Estimates, from a fitted model

# ML-estimated Young's modulus E [gigapascals]; ML-estimated enthalpy of formation from the elements [eV/atom]; ML-estimated thermal conductivity [W/m·K]; ML-estimated Vickers hardness [GPa]
ErZnGe: 125 -0.66 11 3.7
Hf0.21V0.79: 93 -0.07 13 4.5
Sm2Zr2S7: 100 -2.1 1.1 3.8
Mn0.8Si0.2: 208 -0.21 7.9 9
Pd7Au: 139 -0.04 68 1.1
TiGe: 196 -0.68 7.8 8
Ta0.6Mo0.4C: 489 -0.49 27 19
CaB2: 210 -0.39 53 15
MoS4N3H9: 17.8 -0.30 2.1 0.9
NbSe0.196N0.784: 302 -1.1 15 11
Ni0.43V0.57: 217 -0.17 10 6.6
RuC2: 415 0.26 67 25
TiCuRu: 203 -0.36 23 4.9
Ti0.942Fe1.902Mo0.1482Nb0.0078: 216 -0.24 11 11
BaP2W2O12: 109 -2.5 2.4 5.7
K2PCl5O: 15.6 -1.7 0.62 0.77
NdFe4N12: 145 0.03 7.5 8
Mn0.05Cr0.95: 275 0.07 24 7.0
HgZrN2: 134 -0.79 7.8 7.2
SrH2O2: 48.4 -2.0 8 2.5
Cs7Cu2O9PPb: 33.1 -1.7 0.76 2.4
Sn0.95Ge0.05S: 46.4 -0.51 1.1 0.78
Ta0.67Fe0.33: 245 -0.10 18 11
SZn5O8: 87 -1.8 3.0 4.5
V0.08Nb0.92C0.93: 473 -0.70 38 29
MgSb0.6P0.4: 70 -0.48 2.2 2.9
Pt4.47Rh1.53: 216 0.01 61 0.79
Sc1.8Yb0.2Si2O7: 214 -3.5 6.5 11
Ti2MnO: 205 -1.5 11 6.9
LaSn6: 59 -0.36 21 1.1
TaH3: 150 -0.02 31 6.3
Fe3.44Ge0.56O0.95: 153 -0.49 7.8 6.4